Estimates, from a fitted model

For each compound: ML-estimated thermal conductivity [W/m·K]; ML-estimated highest zone-center phonon frequency [cm-1]; ML-estimated incompressibility [GPa]; ML-estimated Young modulus [GPa]; ML-estimated formation energy [eV/atom]
SrS$_{3}$: 1.8 472 41.6 60 -1.27
LaRuSe2O: 1.5 483 90 91 -1.69
Cu$_{2}$LiBAs$_{2}$H$_{2}$O$_{10}$: 2.8 2073 61 89 -1.53
LiY$_{0.9}$Lu$_{0.1}$F$_{4}$: 4.9 478 82 92 -4.06
lanthanum iron garnet (Fe$_{5}$La$_{3}$O$_{12}$): 4.7 724 143 163 -2.55
Ti$_{0.1}$Al$_{0.9}$N: 14 822 194 286 -1.63
Li$_{3}$BS$_{2.4}$Se$_{0.6}$: 2.1 968 24.6 33.3 -1.13
Ti$_{2}$DyLiO$_{6}$: 2.3 810 151 201 -3.35